Neural-network predictions for real and hypothetical materials (not simulated directly):

At the ML-r²SCAN level, LiZn13 [Fm-3c] shows a resistivity times mean free path of 27.6 ×10⁻¹⁶ Ω m².

According to ML-r²SCAN, Cs9Rb3Co32S24 [#12] has a resistivity times mean free path of 135 ×10⁻¹⁶ Ω m².

At the ML-r²SCAN level, CuIr6Zn [#123] shows a resistivity times mean free path of 7.2 ×10⁻¹⁶ Ω m².

At the ML-r²SCAN level, SrCu2 [#191] shows a resistivity times mean free path of 14.8 ×10⁻¹⁶ Ω m².

At the ML-r2SCAN+rVV10 level, Sr4SbAs [#81] shows a resistivity times mean free path of 72 ×10⁻¹⁶ Ω m².

According to ML-r²SCAN, LaFeZn10 [#47] has a resistivity times mean free path of 27.9 ×10⁻¹⁶ Ω m².

According to ML-r²SCAN, Sr2Pd4InGa3 [#115] has a resistivity times mean free path of 13.7 ×10⁻¹⁶ Ω m².

At the ML-r²SCAN level, La3Ga8SiNi6Au2 [#1] shows a resistivity times mean free path of 15.5 ×10⁻¹⁶ Ω m².

According to ML-r²SCAN, SrYPt2As2 [#35] has a resistivity times mean free path of 29.3 ×10⁻¹⁶ Ω m².

According to ML-r²SCAN, FeCo6Si [#187] has a resistivity times mean free path of 10.7 ×10⁻¹⁶ Ω m².

According to ML-r²SCAN, VSnSO [#15] has a resistivity times mean free path of 20.1 ×10⁻¹⁶ Ω m².

According to ML-r²SCAN, LaAu3Ge2 [C2/m] has a resistivity times mean free path of 25.1 ×10⁻¹⁶ Ω m².

According to ML-r2SCAN+rVV10, LaScSb2 [#166] has a resistivity times mean free path of 78 ×10⁻¹⁶ Ω m².

At the ML-r²SCAN level, Ca14Y4Ga2Pd [#191] shows a resistivity times mean free path of 48.2 ×10⁻¹⁶ Ω m².

According to ML-r²SCAN, CeZr4AgP5 [#111] has a resistivity times mean free path of 24.3 ×10⁻¹⁶ Ω m².

According to ML-r²SCAN, Zr3Ir4Pt9 [#62] has a resistivity times mean free path of 20.1 ×10⁻¹⁶ Ω m².

At the ML-r²SCAN level, Mg6SiCu2 [Immm] shows a resistivity times mean free path of 17.9 ×10⁻¹⁶ Ω m².

According to ML-r²SCAN, ZrAl6Zn7InMo [#166] has a resistivity times mean free path of 20.2 ×10⁻¹⁶ Ω m².

According to ML-r²SCAN, Os4Ir5 [#139] has a resistivity times mean free path of 6.33 ×10⁻¹⁶ Ω m².

According to ML-r²SCAN, Ca2Au3Bi4Ga [#8] has a resistivity times mean free path of 32.2 ×10⁻¹⁶ Ω m².

At the ML-r²SCAN level, LaCu4Au8 [#139] shows a resistivity times mean free path of 16.9 ×10⁻¹⁶ Ω m².

According to ML-r²SCAN, CuPd2(CrO4)2 [#70] has a resistivity times mean free path of 147 ×10⁻¹⁶ Ω m².

At the ML-r²SCAN level, AgAu6Al2 [Amm2] shows a resistivity times mean free path of 15.0 ×10⁻¹⁶ Ω m².

At the ML-r²SCAN level, Ta4CrC4 [#63] shows a resistivity times mean free path of 20.6 ×10⁻¹⁶ Ω m².